Surrogate-model predictions (not simulated directly).

Q: What does ML-r²SCAN+rVV10 with HSE06 band edges give for Fm-3m NaF(100) on I4/mmm Rb2HgO2(001)?
A: The barrier height for holes going from NaF to Rb2HgO2 is -3.58 eV.

Task: estimate the ML-r²SCAN+rVV10 with HSE06 band edges result for cubic RbI (100) on a cubic ScPdSb (110) substrate.
Answer: barrier height for holes going from RbI to ScPdSb -3.92 eV

Q: What does ML-r²SCAN+rVV10 with HSE06 band edges give for I41/a CaWO4(001) on Fm-3m NaH(100)?
A: The barrier height for holes going from CaWO4 to NaH is -2.71 eV.

Q: What does ML-r²SCAN+rVV10 with HSE06 band edges give for I4/mmm Ba4Sb2O(001) on F-43m InSb(110)?
A: The barrier height for holes going from Ba4Sb2O to InSb is -0.14 eV.